Surrogate-model predictions

Task: estimate the surrogate r2SCAN+rVV10 result for hexagonal VB2(10-11) on a hexagonal PtSn(10-10) substrate.
Answer: work of separation 1.6 J/m²

Q: What does surrogate r2SCAN+rVV10 give for cubic Ag2O(100) on a cubic CsBr(110) substrate?
A: The work of separation is 0.8 J/m².

Task: estimate the surrogate r2SCAN+rVV10 result for cubic ScPt3(110) on a tetragonal TiSb2(101) substrate.
Answer: work of separation 3.3 J/m²

Q: What does surrogate r2SCAN+rVV10 give for Pmmn Cu3Al(001) on Pm-3m FeNi3(111)?
A: The work of separation is 4.1 J/m².

Q: What does surrogate r2SCAN+rVV10 give for Pnma Sb2Se3(100) on Cmc21 Sr2Nb2O7(010)?
A: The work of separation is 0.3 J/m².

Task: estimate the surrogate r2SCAN+rVV10 result for orthorhombic MoP2(111) on a hexagonal NbN(10-10) substrate.
Answer: work of separation 1.3 J/m²

Q: What does surrogate r2SCAN+rVV10 give for hexagonal NbAu2(10-11) on a fcc Al(110) substrate?
A: The work of separation is 2.9 J/m².

Q: What does surrogate r2SCAN+rVV10 give for orthorhombic SrBi2Ta2O9(110) on an orthorhombic BaPdS2(110) substrate?
A: The work of separation is 0.9 J/m².